Hint: Na8Sr3Li6Sn5Se20 has an ML-estimated E_g of 1.6 electronvolts.
Mg21As25 is known to have a room-temperature ML-estimated enthalpy of formation of -0.53 eV/atom.